# ML estimates

When a missing Fe atom (V_Fe) in FeGa7N8 in No. 8 is calculated with ML-r2SCAN with HSE06 band edges (remark: further charges may be stable), the transition level above valence band (0/-1) is 1.73 eV.